A machine-learned model estimated all of the following values to approximate the stated functional; they are not calculations or measurements. Some random noise has been added.

As for an extra Co atom between lattice sites at the plane of contact between Mg (hcp) and Si(110) (remark: an idealized interface), the interfacial dopant segregation energy with estimated r2SCAN comes out at about -1.42 eV.
Estimated interfacial segregation energy for an interstitial Cl atom at the plane of contact between ScPt3 (relaxed from COD 1523300) and Si(001) (remark: an idealized interface) (estimated r2SCAN): -2.9 eV.
We consider Be on the Si sublattice at the plane of contact between amorphous Al2O3 and Si(001) (remark: an idealized interface; a learned potential made the glass), for which the estimated r2SCAN interfacial segregation energy (energy at the preferred interface site, taking the semiconductor interior as zero) is -1.4 eV.
Applied to one S atom in an interstitial position placed at the Zr3In (relaxed from COD 1539279)-on-Si(001) interface (remark: an idealized interface), estimated r2SCAN gives the segregation energy (minimum dopant energy over interface sites minus its energy within the semiconductor) as -3.5 eV.
The estimated r2SCAN number for the interfacial segregation energy (energy at the preferred interface site, taking the semiconductor interior as zero) of interstitial B at the interface that Ge(110) forms with Zr5Ge3 (remark: an idealized interface) is -3.0 eV.
Going by estimated r2SCAN, the segregation energy per atom (most stable interface position minus a position inside the semiconductor) for the Ga_Si substitutional defect at the ZrGe2 (C49)/SiGe(001) interface (remark: an idealized interface) should be -0.73 eV.
With the estimated r2SCAN functional, the solute segregation energy (energy with the dopant at its preferred interface site less that with it in the semiconductor) for the Ag interstitial at the interface of Si(111) with an overlayer of Hf5Ge3 (Mn5Si3 type) (remark: an idealized interface) works out to -2.44 eV.
This section concerns an extra Ru atom between lattice sites at the ScNiSi/Si(111) interface (remark: an idealized interface), whose interface segregation energy (referenced to the dopant inside the semiconductor, negative if the best interface site attracts it) in estimated r2SCAN is -1.3 eV.
In estimated r2SCAN, the segregation energy per dopant atom associated with one Co atom in an interstitial position sitting between the Be film and the Si(110) surface (remark: an idealized interface) is -2.1 eV.
This section concerns the Ni interstitial sitting between the TaPd2 film and the Ge(110) surface (remark: an idealized interface), whose best-site segregation energy in estimated r2SCAN is about -1.80 eV.
For the dopant segregation energy of P on a host lattice site at an interface site in the NiSi2/Ge(111) stack (remark: an idealized interface), estimated r2SCAN yields -1.21 eV.
For reference, the estimated r2SCAN interfacial segregation energy for an extra W atom between lattice sites where Gd3Si5 meets Ge(111) (remark: an idealized interface) is -3.9 eV.
The bulk-to-interface segregation energy that estimated r2SCAN assigns to the C_Ge substitutional defect at the boundary between Ge(111) and a film of BaSi (remark: an idealized interface) is -0.8 eV.
Question: For an interface between Pt3Sn (relaxed from COD 1523555) and Si(001) containing the Sb-on-Si substitution (remark: an idealized interface), what is the segregation energy per dopant atom in estimated r2SCAN? Answer: -1.0 eV.
The estimated r2SCAN dopant segregation energy (positive if the dopant prefers the semiconductor interior to every interface site) for an interface between ZrNi3 and Si(001) containing substitutional S on the Si site (remark: an idealized interface) is -2.1 eV.
The estimated r2SCAN data give the dopant segregation energy for an extra Na atom between lattice sites at the interface of ScSi on Si(111) (remark: an idealized interface) as 0.2 eV.
Property: segregation energy (final minus initial energy as the dopant leaves the semiconductor interior for the best interface site); system: the Pb/Si(001) interface with N on a host lattice site (remark: an idealized interface); estimated r2SCAN value: -1.8 eV.
